Surrogate-model predictions

Calculations on Ti₃SiC₂(0001) (P6₃/mmc) on K₃OI(100) (Pm-3m) with surrogate r2SCAN+rVV10 (remark: this method failed a lab check: work of separation) yield a work of separation of 2.38 J/m².
With surrogate r2SCAN+rVV10, we obtain for Ga₂O₃(100) (C2/m) on SrBi₂O₄(100) (C2/m) a work of separation of 0.38 J/m².
Calculations on Ti₂AlN(0001) (P6₃/mmc) on Na(111) (Im-3m) with surrogate r2SCAN+rVV10 yield a work of separation of 1.56 J/m².
Calculations on TmTl(110) (Pm-3m) on Ba₄As₂O(101) (I4/mmm) with surrogate r2SCAN+rVV10 (remark: this method failed a lab check: work of separation) yield a work of separation of 1.09 J/m².
With surrogate r2SCAN+rVV10, we obtain for W(110) on W2B(101) (CuAl2 structure) (remark: this method has passed no lab check, and failed one on pairs that react) a work of separation of 5.7 J/m².
Calculations on ThGe(100) (Fm-3m) on KCl(100) (Fm-3m) with surrogate r2SCAN+rVV10 (remark: this method failed a lab check: work of separation) yield a work of separation of 0.72 J/m².
Calculations on Fm-3m Ag(110) on I-42d CdSnAs2(110) with surrogate r2SCAN+rVV10 (remark: this method failed a lab check: work of separation) yield a work of separation of 1.19 J/m².
Calculations on TaSe₃(10-2) (P2₁/m) on AgCd₂GaS₄(100) (Pmn2₁) with surrogate r2SCAN+rVV10 (remark: this method failed a lab check: work of separation) yield a work of separation of 0.32 J/m².
With surrogate r2SCAN+rVV10, we obtain for P63/mmc Zr(10-10) on P-3m1 Ag2F(10-10) a work of separation of 3.97 J/m².
Calculations on Ti(10-10) (P6₃/mmc) on Ni₃Sn₄(100) (C2/m) with surrogate r2SCAN+rVV10 yield a work of separation of 3.88 J/m².
Calculations on TiTe₂(0001) (P-3m1) on Ni₃N(0001) (P6₃22) with surrogate r2SCAN+rVV10 yield a work of separation of 1.71 J/m².
With surrogate r2SCAN+rVV10, we obtain for Ag₂SeO₄(011) (Fddd) on ZnGa₂O₄(110) (Fd-3m) a work of separation of 1.08 J/m².
Calculations on KTaO₃(110) (Pm-3m) on LaScO₃(100) (Pnma) with surrogate r2SCAN+rVV10 yield a work of separation of 2.87 J/m².
Calculations on CuAl₂(110) (I4/mcm) on As₂Te₃(001) (C2/m) with surrogate r2SCAN+rVV10 (remark: this method failed a lab check: work of separation) yield a work of separation of 0.92 J/m².
With surrogate r2SCAN+rVV10, we obtain for Ta(100) (Im-3m) on CdSnP₂(110) (I-42d) (remark: this method failed a lab check: work of separation) a work of separation of 3.52 J/m².
With surrogate r2SCAN+rVV10, we obtain for YSi₂(11-20) (P6/mmm) on Sr₄P₂O(110) (I4/mmm) (remark: this method failed a lab check: work of separation) a work of separation of 0.64 J/m².
With surrogate r2SCAN+rVV10, we obtain for Pm-3m TbMg(111) on P6/mmm YB2(10-11) a work of separation of 2.25 J/m².
Calculations on MoO₂(001) (P4₂/mnm) on ZrO₂(100) (Pca2₁) with surrogate r2SCAN+rVV10 (remark: this method failed a lab check: work of separation) yield a work of separation of 3.11 J/m².
With surrogate r2SCAN+rVV10, we obtain for Zr₂Ni(101) (I4/mcm) on Cs(110) (Im-3m) a work of separation of 0.73 J/m².
With surrogate r2SCAN+rVV10, we obtain for GaP(110) (F-43m) on PbI₂(0001) (P6₃mc) [4H polytype] a work of separation of 0.19 J/m².
With surrogate r2SCAN+rVV10, we obtain for PaAs(100) (Fm-3m) on BaNb₄O₆(001) (P4/mmm) a work of separation of 2.28 J/m².
Calculations on MgB₂(10-10) (P6/mmm) on Cu₂O(111) (Pn-3m) with surrogate r2SCAN+rVV10 (remark: this method failed a lab check: work of separation) yield a work of separation of 2.74 J/m².
With surrogate r2SCAN+rVV10, we obtain for Pt₂B(0001) (P6₃/mmc) on AuBr(001) (P4₂/ncm) (remark: this method failed a lab check: work of separation) a work of separation of 0.69 J/m².
With surrogate r2SCAN+rVV10, we obtain for Fm-3m Pd(100) on P213 CoSi(100) a work of separation of 3.97 J/m².